* ScPt2Si (P6/mmm, hexagonal): ML-r2SCAN meta-GGA lowest plasma frequency 2.59 eV